Calculated results with some random noise added

Task: estimate the approximate HSE06 result for Y substituting for Hf next to the W_Hf substitutional defect in monoclinic HfO2 (P21/c).
Answer: -1/-2 level relative to the VBM 5.66 eV

Q: What does approximate HSE06 give for Hf at a site normally held by Zr adjacent to a single Sc atom replacing Zr in monoclinic ZrO2 (P21/c)?
A: The 0/-1 level, VBM-referenced is 0.12 eV.

Task: estimate the approximate HSE06 result for Ti on Si's site next to a vacancy of N in β-Si3N4.
Answer: charge-neutral pair binding energy 1.6 eV

Task: estimate the approximate r2SCAN result for Zr hopping via vacancies in Sc2O3 (Ia-3) (bixbyite, on Sc's site, paired with a vacancy of Sc, charge -2).
Answer: migration barrier (in all three dimensions) 2.83 eV

Task: estimate the approximate HSE06 result for Mg on C's site next to N on C's site in diamond.
Answer: transition level above valence band (+1/0) 1.02 eV

Task: estimate the approximate HSE06 result for Cl on O's site next to a vacancy of O in α-Al2O3.
Answer: (+2/+1) level measured from the valence band maximum 3.36 eV

Task: estimate the approximate HSE06 result for a single N atom replacing O and the H_i defect on neighbouring sites in rutile SnO2 (P42/mnm) (remark: N_O–H_i(+5) may not be converged; the host may rearrange around N_O–H_i(+5)).
Answer: energy of the +5/+2 transition above the valence band top 0.61 eV

Q: What does approximate r2SCAN give for the +2 state of the interstitial Pt atom in rhombohedral LiTaO3?
A: The long-range migration barrier (in all three dimensions) is 1.21 eV.